Estimates, from a fitted model

The ML-estimated elastic constant C12 of Mg4Co has a value of 24.8 GPa.